Machine-learning estimates, not calculations

Fm-3m Co(100) on P213 CoSi(100) by estimated r2SCAN+rVV10 → interfacial work of separation 3.8 J m-2
RhSi(110) (P2_13)/YSi(111) (Cmcm) by estimated r2SCAN+rVV10 → interfacial work of separation 2.58 J m-2
Pm-3m KZnF3(110) on P21/m Bi2In4S9(001) by estimated r2SCAN+rVV10 → interfacial work of separation 0.76 J m-2
BaSnF6(01-12) (R-3)/SiO2(100) (I-42d) by estimated r2SCAN+rVV10 → interfacial work of separation 2.16 J m-2
R-3c LaCuO3(10-14) on I41/a CaWO4(001) by estimated r2SCAN+rVV10 (remark: this method failed a lab check: work of separation) → interfacial work of separation 0.79 J m-2
Al(001) on a SrMoO4(112) substrate by estimated r2SCAN+rVV10 (remark: this method failed a lab check: a work of adhesion's change between two substrates) → interfacial work of separation 0.74 J m-2
SmSF(001) (P4/nmm)/Si(111) (Fd-3m) by estimated r2SCAN+rVV10 → interfacial work of separation 1.28 J m-2
Y2C(0001) (R-3m)/C(0001) (P6_3/mmc) by estimated r2SCAN+rVV10 → interfacial work of separation 1.44 J m-2
YSb(100) (Fm-3m)/BaHI(001) (P4/nmm) by estimated r2SCAN+rVV10 (remark: this method failed a lab check: work of separation) → interfacial work of separation 0.21 J m-2
MoSi2(101) (I4/mmm)/NbAs(103) (I4_1md) by estimated r2SCAN+rVV10 → interfacial work of separation 2.22 J m-2
Co(10-10) (P6_3/mmc)/TiNiSn(110) (F-43m) by estimated r2SCAN+rVV10 (remark: this method failed a lab check: work of separation) → interfacial work of separation 3.71 J m-2
CuS2(100) (Pa-3)/CoB(210) (Pnma) by estimated r2SCAN+rVV10 → interfacial work of separation 1.54 J m-2
La(001) on a HfC(001) substrate by estimated r2SCAN+rVV10 (remark: this method has passed no lab check, and failed one on pairs that react) → interfacial work of separation 1.92 J m-2
LiPd(10-10) (P-6m2)/Y2C(0001) (R-3m) by estimated r2SCAN+rVV10 → interfacial work of separation 3.13 J m-2
Cmcm TiSi2(001) on I-42d CdSiAs2(110) by estimated r2SCAN+rVV10 (remark: this method failed a lab check: work of separation) → interfacial work of separation 1.31 J m-2
SrN6(001) (Fddd)/BiInO3(110) (Pna2_1) by estimated r2SCAN+rVV10 → interfacial work of separation 0.49 J m-2
P63/mmc Ru(0001) on Im-3m Nb(100) by estimated r2SCAN+rVV10 → interfacial work of separation 5.05 J m-2
I4/mcm Cr5B3(001) on R-3c NdAlO3(01-12) by estimated r2SCAN+rVV10 (remark: this method failed a lab check: work of separation) → interfacial work of separation 2.48 J m-2
Pnma CoB(001) on Pm-3m LaPb3(111) by estimated r2SCAN+rVV10 → interfacial work of separation 2.46 J m-2
Hf3AlN(001) (Cmcm)/Ba2ZnAs2(110) (Ibam) by estimated r2SCAN+rVV10 (remark: this method failed a lab check: work of separation) → interfacial work of separation 1.26 J m-2
ThNi2(10-11) (P6/mmm)/CuMnAs(001) (P4/nmm) by estimated r2SCAN+rVV10 → interfacial work of separation 3.17 J m-2
Ru5Si3(010) (Pbam)/AgScO2(01-12) (R-3m) by estimated r2SCAN+rVV10 (remark: this method failed a lab check: work of separation) → interfacial work of separation 1.61 J m-2
HoHg(110) (Pm-3m)/Ag2BaSnS4(100) (I222) by estimated r2SCAN+rVV10 (remark: this method failed a lab check: work of separation) → interfacial work of separation 1.86 J m-2
P6/mmm TaB2(0001) on R-3m Ti5Al2C3(0001) by estimated r2SCAN+rVV10 → interfacial work of separation 7.33 J m-2